Output of a DFT surrogate for real and hypothetical materials (not first-principles results)

| crystal | theory | remark | result |
|---|---|---|---|
| In₀.₃₇₅Al₀.₆₂₅As/GaAs interface (substrate: InP(001)) | ML-HSE06 with spin–orbit coupling | this method failed a lab check | valence band offset ΔEv (positive if lower in GaAs) -0.5 eV |
| InAs₀.₁₈₇₅P₀.₈₁₂₅/In₀.₅Al₀.₅As₀.₇₅Sb₀.₂₅ interface (substrate: In₀.₇₅Al₀.₂₅As(001)) | ML-HSE06 with spin–orbit coupling | this method failed a lab check | valence band offset ΔEv (positive if lower in In₀.₅Al₀.₅As₀.₇₅Sb₀.₂₅) -0.3 eV |
| InAs₀.₅₆₂₅P₀.₄₃₇₅/In₀.₂₅Ga₀.₇₅As₀.₅Sb₀.₅ interface (substrate: InAs(001)) | ML-HSE06 with spin–orbit coupling | this method failed a lab check | valence band offset ΔEv (positive if lower in In₀.₂₅Ga₀.₇₅As₀.₅Sb₀.₅) -0.5 eV |
| In₀.₃₇₅Ga₀.₆₂₅As/Al₀.₉₃₇₅Ga₀.₀₆₂₅As interface (substrate: Ge₀.₉₃₇₅Sn₀.₀₆₂₅(001)) | ML-HSE06 with spin–orbit coupling | this method failed a lab check | valence band offset ΔEv (positive if lower in Al₀.₉₃₇₅Ga₀.₀₆₂₅As) 0.6 eV |
| GaAs₀.₆₈₇₅Sb₀.₃₁₂₅/In₀.₀₆₂₅Ga₀.₉₃₇₅As interface (substrate: In₀.₆₂₅Al₀.₃₇₅As(001)) | ML-HSE06 with spin–orbit coupling | this method failed a lab check | valence band offset ΔEv (positive if lower in In₀.₀₆₂₅Ga₀.₉₃₇₅As) 0.2 eV |
| Ge/MgS₀.₅Se₀.₅ interface (substrate: Si(001)) | ML-HSE06 with spin–orbit coupling | this method failed a lab check | valence band offset ΔEv (positive if lower in MgS₀.₅Se₀.₅) 2.4 eV |
| InAs/MgS₀.₃₁₂₅Te₀.₆₈₇₅ interface (substrate: GaSb(001)) | ML-HSE06 with spin–orbit coupling | this method failed a lab check | valence band offset ΔEv (positive if lower in MgS₀.₃₁₂₅Te₀.₆₈₇₅) 0.8 eV |
| In₀.₈₁₂₅Ga₀.₁₈₇₅P/In₀.₈₁₂₅Al₀.₁₈₇₅P interface (substrate: InP(001)) | ML-HSE06 with spin–orbit coupling | this method failed a lab check | valence band offset ΔEv (positive if lower in In₀.₈₁₂₅Al₀.₁₈₇₅P) 0.1 eV |
| Si₀.₀₆₂₅Ge₀.₉₃₇₅/Ge₀.₈₇₅Sn₀.₁₂₅ interface (substrate: Si₀.₅Ge₀.₅(110)) | ML-HSE06 with spin–orbit coupling | this method failed a lab check | valence band offset ΔEv (positive if lower in Ge₀.₈₇₅Sn₀.₁₂₅) -0.3 eV |
| In₀.₀₆₂₅Al₀.₉₃₇₅As/In₀.₃₁₂₅Ga₀.₆₈₇₅P₀.₈₇₅Sb₀.₁₂₅ interface (substrate: GaAs₀.₃₁₂₅P₀.₆₈₇₅(001)) | ML-HSE06 with spin–orbit coupling | this method failed a lab check | valence band offset ΔEv (positive if lower in In₀.₃₁₂₅Ga₀.₆₈₇₅P₀.₈₇₅Sb₀.₁₂₅) -0.4 eV |
| GaAs₀.₅₆₂₅Sb₀.₄₃₇₅/Al₀.₈₁₂₅Ga₀.₁₈₇₅P₀.₂₅Sb₀.₇₅ interface (substrate: GaAs(001)) | ML-HSE06 with spin–orbit coupling | this method failed a lab check | valence band offset ΔEv (positive if lower in Al₀.₈₁₂₅Ga₀.₁₈₇₅P₀.₂₅Sb₀.₇₅) 0.1 eV |
| CdS0.75Te0.25/AlAs0.5625Sb0.4375 on In0.75Al0.25As(001) | ML-HSE06 with spin–orbit coupling | this method failed a lab check | valence band offset ΔEv (positive if lower in AlAs₀.₅₆₂₅Sb₀.₄₃₇₅) -0.8 eV |
| In₀.₁₈₇₅Ga₀.₈₁₂₅As₀.₂₅Sb₀.₇₅/CdSe interface (substrate: GaSb(001)) | ML-HSE06 with spin–orbit coupling | this method failed a lab check | valence band offset ΔEv (positive if lower in CdSe) 1.3 eV |
| Zn₀.₄₃₇₅Cd₀.₅₆₂₅Se/Al₀.₇₅Ga₀.₂₅As₀.₆₂₅Sb₀.₃₇₅ interface (substrate: InP(001)) | ML-HSE06 with spin–orbit coupling | this method failed a lab check | valence band offset ΔEv (positive if lower in Al₀.₇₅Ga₀.₂₅As₀.₆₂₅Sb₀.₃₇₅) -1.0 eV |
| Si₀.₄₆₈₇₅Ge₀.₅₃₁₂₅/In₀.₅Al₀.₀₆₂₅Ga₀.₄₃₇₅As₀.₁₈₇₅P₀.₈₁₂₅ interface (substrate: Si₀.₇₅Ge₀.₂₅(110)) | ML-HSE06 with spin–orbit coupling | this method failed a lab check | valence band offset ΔEv (positive if lower in In₀.₅Al₀.₀₆₂₅Ga₀.₄₃₇₅As₀.₁₈₇₅P₀.₈₁₂₅) 0.4 eV |
| GaAs₀.₀₆₂₅Sb₀.₉₃₇₅/In₀.₄₃₇₅Ga₀.₅₆₂₅P₀.₄₃₇₅Sb₀.₅₆₂₅ interface (substrate: AlAs(001)) | ML-HSE06 with spin–orbit coupling | this method failed a lab check | valence band offset ΔEv (positive if lower in In₀.₄₃₇₅Ga₀.₅₆₂₅P₀.₄₃₇₅Sb₀.₅₆₂₅) 0.4 eV |